Machine-learning estimates, not calculations

- ZrO2 in P21/c, migration of interstitial Ga, monoclinic, charge -1: estimated r2SCAN hopping barrier for long-range diffusion 2.05 eV
- silicon, In(Si) diffusing via V(Si) [+1]: estimated r2SCAN migration enthalpy 2.32 eV